Learned estimates of DFT results for materials that may not exist (not calculations)

With ML-r²SCAN, we obtain for C8H6F3IO6S [P-1] an ε0 − ε∞ of 1.5. With ML-r2SCAN and r2SCAN+rVV10, we obtain for monoclinic F12 Sb2 Zn1 [#3] an ε0 − ε∞ of 2.8. With ML-r²SCAN, we obtain for tetragonal Be1 Na1 P1 [#129] an ε0 − ε∞ of 5. With ML-r2SCAN and HSE06, we obtain for Sr6Sc3Ni3Te3O22 [P-1] an ε0 − ε∞ of 14. With ML-r2SCAN and HSE06, we obtain for monoclinic Ga1 Nb1 O4 [#13] an ε0 − ε∞ of 19. With ML-r²SCAN, we obtain for tetragonal Cu1 Ga1 O2 [#122] an ε0 − ε∞ of 8. With ML-r2SCAN and HSE06, we obtain for orthorhombic La2 O5 Ta1 [#62] an ε0 − ε∞ of 19. With ML-r2SCAN and r2SCAN+rVV10, we obtain for CdIn3AsTe4 [Fmmm] an ε0 − ε∞ of 4.1. With ML-r2SCAN+U and HSE06, we obtain for monoclinic Ca1 Co1 O7 P2 [#3] an ε0 − ε∞ of 6. With ML-r²SCAN, we obtain for ScY7O12 [Pmn21] an ε0 − ε∞ of 11. Calculations on tetragonal In4 La9 Nd3 O24 [#114] with ML-r²SCAN yield an ε0 − ε∞ of 15. With ML-r²SCAN, we obtain for Cu2CdSiTe2S2 [Fmm2] an ε0 − ε∞ of 3.3. With ML-r²SCAN, we obtain for hexagonal Br4 Mg12 P3 S16 Sb1 [#186] an ε0 − ε∞ of 5. Calculations on monoclinic Mg1 O6 Sr2 Te1 [#14] with ML-r²SCAN yield an ε0 − ε∞ of 10. With ML-r²SCAN, we obtain for tetragonal Ag2 In1 S4 Y1 [#82] an ε0 − ε∞ of 3.5. With ML-r2SCAN and r2SCAN+rVV10, we obtain for orthorhombic P2 Si1 [#62] an ε0 − ε∞ of 0.6. Calculations on rhombohedral Ac1 Cl1 F1 I1 [#160] with ML-r2SCAN and r2SCAN+rVV10 yield an ε0 − ε∞ of 4.5. With ML-r²SCAN, we obtain for SrLuBi2ClO6 [P3m1] an ε0 − ε∞ of 16. Calculations on MgSi2O5 [Cmcm] with ML-r²SCAN yield an ε0 − ε∞ of 6. Calculations on triclinic Al1 Gd1 O3 [#2] with ML-PBEsol+U yield an ε0 − ε∞ of 9. With ML-r²SCAN, we obtain for Ru2Si3 [P21/c] an ε0 − ε∞ of 36. With ML-r2SCAN+U and HSE06, we obtain for cubic Fe1 Na3 O3 [#230] an ε0 − ε∞ of 4.1. With ML-r2SCAN+U and HSE06, we obtain for orthorhombic Ag1 Br1 Ce2 Cr3 F18 [#29] an ε0 − ε∞ of 5. With ML-r²SCAN, we obtain for rhombohedral C3 N6 Y2 [#167] an ε0 − ε∞ of 5. With ML-r2SCAN and r2SCAN+rVV10, we obtain for tetragonal Al2 Te3 [#109] an ε0 − ε∞ of 1.8. With ML-r²SCAN, we obtain for tetragonal Bi2 Cd1 O4 [#130] an ε0 − ε∞ of 12. With ML-r²SCAN, we obtain for monoclinic O4 Y2 Zn1 [#12] an ε0 − ε∞ of 15. Calculations on hexagonal Br1 Hg3 S4 Sb1 [#186] with ML-r²SCAN yield an ε0 − ε∞ of 11. With ML-r²SCAN, we obtain for triclinic Bi2 Cr1 Mo1 Sb2 [#2] an ε0 − ε∞ of 6. With ML-r2SCAN and r2SCAN+rVV10, we obtain for Al2Te2Se [I41md] an ε0 − ε∞ of 1.9. With ML-r²SCAN, we obtain for CaEr2Po4 [P3m1] an ε0 − ε∞ of 8. With ML-r2SCAN+U+rVV10 and HSE06, we obtain for triclinic Cl1 Co2 F8 [#1] an ε0 − ε∞ of 3.6.